According to ML-DFT (r2SCAN), the MoSeS(11-20) surface in R3m, No. 160 has a surface energy of 1.63 J/m2.
At the ML-DFT (r2SCAN) level, the YHfSbO6(10-11) surface in P312, No. 149 shows a surface energy of 1.26 J/m2.